Estimates for ideal, clean interfaces

formula & method & remark & ideal work of separation [J/m2] \\
\hline
P-6m2 MoP(10-10) on Immm K2PtS2(001) & ML-r2SCAN+rVV10 & this method failed a lab check: work of separation & 0.5 \\
Cd(0001) on Hf-ended SrHfO3(101) (orthorhombic perovskite structure) & ML-r2SCAN+rVV10 & this method failed a lab check: a work of adhesion's change between two substrates & 0.7 \\